Estimated by a model fitted to DFT

Calculations on a nearest-neighbor Mg<sub>C</sub>–Te<sub>Si</sub> pair in 4H-carborundum with ML-estimated HSE yield a complex binding energy for Mg<sub>C</sub> (q = -2) + Te<sub>Si</sub> (q = +2) ⇌ (Mg<sub>C</sub>–Te<sub>Si</sub>) (q = 0) (> 0 is attractive) of 2.98 eV.

Calculations on a nearest-neighbor Na<sub>W</sub>–Nb<sub>W</sub> pair in 2H-tungsten(IV) sulfide (P6<sub>3</sub>/mmc, No. 194) with ML-HSE yield a complex binding energy for Na<sub>W</sub> (q = -1) + Nb<sub>W</sub> (q = -1) + h⁺ ⇌ (Na<sub>W</sub>–Nb<sub>W</sub>) (q = -1) (> 0 is attractive) of 0.23 eV.

With ML-estimated HSE, we obtain for a nearest-neighbor V<sub>O</sub>–V<sub>Si</sub> pair in hafnium(IV) silicate (HfSiO<sub>4</sub>) (I4<sub>1</sub>/amd, No. 141) a complex binding energy for neutral defects (> 0 is attractive) of 5.8 eV.

With surrogate HSE, we obtain for a nearest-neighbor F<sub>As</sub>–Si<sub>B</sub> pair in cubic boron monoarsenide (F-43m, No. 216) a complex binding energy for F<sub>As</sub> (q = +1) + Si<sub>B</sub> (q = +1) ⇌ (F<sub>As</sub>–Si<sub>B</sub>) (q = +2) (> 0 is attractive) of 0.38 eV.